Estimated by a model fitted to DFT

Calculations on the scandium-antimony pair (Sc<sub>Zr</sub>–Sb<sub>Zr</sub>) in monoclinic ZrO<sub>2</sub> [P2<sub>1</sub>/c, monoclinic] with ML-predicted HSE06 yield a binding energy (positive if they attract) (Sb_Zr(+1) + Sc_Zr(0) → Sb_Zr–Sc_Zr(+1)) of 0.14 eV.
Calculations on the oxygen-hafnium pair (O<sub>i</sub>–Hf<sub>O</sub>) in monoclinic HfO<sub>2</sub> [P2<sub>1</sub>/c, monoclinic] with surrogate HSE06 yield a binding energy (positive if they attract) (Hf_O(+6) + O_i(0) → Hf_O–O_i(+6)) of 1.81 eV.
With ML-HSE06, we obtain for the iron-sodium pair (Fe<sub>i</sub>–Na<sub>B</sub>) in c-BN a binding energy (positive if they attract) (Fermi level at mid-gap) of 2.52 eV.
Calculations on the chlorine-vacancy pair (Cl<sub>i</sub>–V<sub>Ga</sub>) in zinc-blende GaAs with ML-HSE06 yield a binding energy (positive if they attract) (between neutral defects) of 2.26 eV.
With ML-HSE06, we obtain for N on Ge's site next to interstitial Fe in zinc-blende SiGe [F-43m] (an ordered alloy) a binding energy (positive if they attract) (between neutral defects) of 0.96 eV.
With ML-HSE06, we obtain for the vacancy-zinc pair (V<sub>N</sub>–Zn<sub>Si</sub>) in β-Si<sub>3</sub>N<sub>4</sub> a binding energy (positive if they attract) (Zn_Si(-1) + v_N(+3) → Zn_Si–v_N(+2)) of 3.1 eV.
Calculations on the tellurium-rhenium pair (Te<sub>N</sub>–Re<sub>Al</sub>) in wurtzite AlN [P6<sub>3</sub>mc, hexagonal] with ML-HSE06 yield a binding energy (positive if they attract) (between neutral defects) of 2.37 eV.
With surrogate HSE06, we obtain for B on Be's site next to Hf on Be's site in wurtzite BeO [P63mc] a binding energy (positive if they attract) (between neutral defects) of 2.62 eV.
With estimated HSE06, we obtain for C on Si's site next to Pd on Si's site in diamond cubic Si [Fd-3m] a binding energy (positive if they attract) (between neutral defects) of 0.62 eV.
With ML-predicted HSE06, we obtain for the sulfur-oxygen pair (S<sub>C</sub>–O<sub>C</sub>) in zinc-blende SiC a binding energy (positive if they attract) (O_C(+2) + S_C(+2) → O_C–S_C(+4)) of -1.75 eV.
With surrogate HSE06, we obtain for Re on W's site next to Sn on W's site in 2H-WS2 [P63/mmc] a binding energy (positive if they attract) (Re_W(+1) + Sn_W(-2) → Re_W–Sn_W(-1)) of 0.96 eV.
With estimated HSE06, we obtain for the oxygen-calcium pair (O<sub>i</sub>–Ca<sub>In</sub>) in bixbyite In<sub>2</sub>O<sub>3</sub> a binding energy (positive if they attract) (Ca_In(-1) + O_i(+1) → Ca_In–O_i(0)) of 1.09 eV.
With surrogate HSE06, we obtain for the silicon-phosphorus pair (Si<sub>Al</sub>–P<sub>Al</sub>) in alpha-Al<sub>2</sub>O<sub>3</sub> [R-3c, rhombohedral] a binding energy (positive if they attract) (P_Al(-4) + Si_Al(-1) → P_Al–Si_Al(-5)) of 1.18 eV.
Calculations on the lithium-silicon pair (Li<sub>i</sub>–Si<sub>Ga</sub>) in beta-Ga<sub>2</sub>O<sub>3</sub> [C2/m, monoclinic] with estimated HSE06 yield a binding energy (positive if they attract) (Si_Ga(+1) + Li_i(+1) → Si_Ga–Li_i(+2)) of -0.36 eV.
Calculations on the sodium-copper pair (Na<sub>i</sub>–Cu<sub>i</sub>) in quartz (SiO<sub>2</sub>) [P3<sub>2</sub>21, trigonal] with estimated HSE06 yield a binding energy (positive if they attract) (Fermi level at the valence band's top) of -1.44 eV.
With ML-predicted HSE06, we obtain for the tin-palladium pair (Sn<sub>C</sub>–Pd<sub>C</sub>) in cubic diamond (C) a binding energy (positive if they attract) (Fermi level at the conduction band's bottom) of 0.84 eV.
Calculations on Ca on Si's site next to a vacancy of N in Si2N2O [Cmc21] with surrogate HSE06 yield a binding energy (positive if they attract) (Ca_Si(-2) + v_N(-1) → Ca_Si–v_N(-3)) of -0.21 eV.
With estimated HSE06, we obtain for the yttrium-tin pair (Y<sub>Ti</sub>–Sn<sub>Ti</sub>) in anatase TiO<sub>2</sub> [I4<sub>1</sub>/amd, tetragonal] a binding energy (positive if they attract) (Sn_Ti(0) + Y_Ti(0) → Sn_Ti–Y_Ti(0)) of -0.03 eV.
With ML-predicted HSE06, we obtain for Nb on Sn's site next to Se on O's site in rutile SnO2 [P42/mnm] a binding energy (positive if they attract) (between neutral defects) of 0.07 eV.
Calculations on the manganese-indium pair (Mn<sub>i</sub>–In<sub>Zn</sub>) in wurtzite ZnO [P6<sub>3</sub>mc, hexagonal] with ML-predicted HSE06 yield a binding energy (positive if they attract) (In_Zn(+1) + Mn_i(+3) → In_Zn–Mn_i(+4)) of -1.59 eV.
With ML-estimated HSE06, we obtain for the lanthanum-arsenic pair (La<sub>In</sub>–As<sub>In</sub>) in zinc-blende InP [F-43m, cubic] a binding energy (positive if they attract) (As_In(+1) + La_In(0) → As_In–La_In(+1)) of 0.26 eV.
Calculations on the vacancy-arsenic pair (V<sub>Al</sub>–As<sub>O</sub>) in rhombohedral AlLaO<sub>3</sub> with surrogate HSE06 yield a binding energy (positive if they attract) (As_O(+5) + v_Al(+1) → As_O–v_Al(+6)) of 6.19 eV.
Calculations on the tin-aluminum pair (Sn<sub>Si</sub>–Al<sub>Hf</sub>) in HfSiO<sub>4</sub> [I4<sub>1</sub>/amd, tetragonal] with ML-estimated HSE06 yield a binding energy (positive if they attract) (Fermi level at mid-gap) of 0.43 eV.
Calculations on the complex formed by a Sn substitutional on B and a Zn substitutional on B in c-boron arsenide with estimated HSE06 yield a binding energy (positive if they attract) (Sn_B(+1) + Zn_B(-1) → Sn_B–Zn_B(0)) of 0.25 eV.
With ML-HSE06, we obtain for the zinc-tin pair (Zn<sub>In</sub>–Sn<sub>In</sub>) in CuAu-I ordered GaInAs<sub>2</sub> [P-4m2, tetragonal] (alloy in an ordered configuration) a binding energy (positive if they attract) (between neutral defects) of 0.88 eV.
With ML-HSE06, we obtain for the arsenic-arsenic pair (As<sub>N</sub>–As<sub>Ga</sub>) in hexagonal GaN a binding energy (positive if they attract) (As_Ga(0) + As_N(0) → As_Ga–As_N(0)) of 0.79 eV.
With ML-predicted HSE06, we obtain for As on Mo's site next to Se on S's site in 2H-MoS2 [P63/mmc] a binding energy (positive if they attract) (As_Mo(-1) + Se_S(0) → As_Mo–Se_S(-1)) of 0.06 eV.
Calculations on a vacancy of Ge next to interstitial Mn in rutile GeO2 [P42/mnm] with ML-HSE06 yield a binding energy (positive if they attract) (v_Ge(-3) + Mn_i(+2) → v_Ge–Mn_i(-1)) of 5.84 eV.
Calculations on the silicon-hafnium pair (Si<sub>Zn</sub>–Hf<sub>Zn</sub>) in ZnGaInO<sub>4</sub> [P2/m, monoclinic] (alloy in an ordered configuration) with ML-HSE06 yield a binding energy (positive if they attract) (Fermi level at the conduction band's bottom) of -0.72 eV.
Calculations on Cl on O's site next to interstitial O in cubic Y2O3 [Ia-3] with estimated HSE06 yield a binding energy (positive if they attract) (between neutral defects) of 3.49 eV.
With ML-predicted HSE06, we obtain for the magnesium-aluminum pair (Mg<sub>Zr</sub>–Al<sub>Hf</sub>) in ZrHfO<sub>4</sub> [Pc, monoclinic] (alloy in an ordered configuration) a binding energy (positive if they attract) (Al_Hf(0) + Mg_Zr(0) → Al_Hf–Mg_Zr(0)) of 1.33 eV.
Calculations on the oxygen-lanthanum pair (O<sub>P</sub>–La<sub>Ga</sub>) in zinc-blende GaP with ML-estimated HSE06 yield a binding energy (positive if they attract) (La_Ga(0) + O_P(-1) → La_Ga–O_P(-1)) of 1.25 eV.